Calculated results with some random noise added

| compound | space group | system | functional | remark | result |
|---|---|---|---|---|---|
| o-HfO2 | Pca2_1, orthorhombic | nearest-neighbor Mg_Hf–Sr_Hf pair | approximate DFT-HSE06 | the host may rearrange around Mg_Hf–Sr_Hf(0); the host may rearrange around Mg_Hf–Sr_Hf(-2) | ε(2-/0) − Ev 1.7 eV |
| 4H-SiC | P63mc | Ga on Si's site next to Si on C's site | approximate DFT-HSE06 | Ga_Si–Si_C can rearrange into a lower defect | pairing energy (> 0 is attractive) for neutral defects 1.44 eV |